Estimated by a model fitted to DFT

α-Al2O3 (R-3c), Lu_Al-Ti_Al pair by estimated HSE06 (remark: shallow levels aren't counted) => (0/-1) level measured from the valence band maximum 6.01 eV
monoclinic HfO2, K_Hf-K_Hf pair by ML-predicted HSE06 => Fermi-level-dependent binding energy at the conduction band's bottom -1.08 eV
monoclinic ZrO2, complex of substitutional N on the O site and Be on the Zr sublattice at nearest-neighbour separation by surrogate HSE06 (remark: shallow levels aren't counted) => location of ε(0/-3) above the valence band edge 2.71 eV
ZnTe (F-43m), migration of interstitial H, zinc-blende, charge +1 by ML-predicted r2SCAN => long-range migration barrier 0.51 eV
β-Ga2O3, C on Ga's site next to Sb on Ga's site by ML-HSE06 => binding energy (positive if they attract) (C_Ga(+1) + Sb_Ga(+2) → C_Ga–Sb_Ga(+3)) -0.04 eV
zinc-blende GaSb, vacancy of Sb next to interstitial Cu by ML-estimated HSE06 (remark: shallow levels aren't counted) => 0/-1 charge-state transition energy above the VBM 0.68 eV
diamond cubic Si (Fd-3m), O_i interstitial beside an O_Si substitution by surrogate HSE06 => binding energy of the complex formed via O_Si(+2) + O_i(0) → O_Si–O_i(+2) 1.03 eV
zinc-blende ZnSe, P(Se) diffusing via V(Se) [-1] by ML-estimated HSE06 => migration barrier 2.4 eV
sinoite (Si2N2O), Sc on Si's site next to Sc on Si's site by ML-HSE06 => pair binding energy for a Fermi level at the conduction band's bottom -0.74 eV
MgO (Fm-3m), nearest-neighbor pair of a Cr atom at an interstitial site and a Nb atom occupying a Mg site by surrogate HSE06 => fixed-charge binding energy (q = 0) 1.12 eV
SiC (P63mc), Sn migration by the vacancy mechanism, 4H, on Si's site, paired with a vacancy of Si, charge +2 by ML-predicted r2SCAN => rate-limiting migration barrier 6.52 eV
HfZrO4 (Pc), first-neighbour pair formed by Cu substituting for Zr and Sc occupying one Hf site, an ordered alloy by ML-predicted HSE06 => binding energy (positive if they attract) (Fermi level at the host's own trapped hole's level) 0.75 eV